V6GeSi (space group Pm-3), (210) surface by ML-r²SCAN => work function 4.26 eV
(10-11)-oriented hexagonal AlW2Hf2C3 surface (space group P63/mmc) by ML-r²SCAN => work function 3.90 eV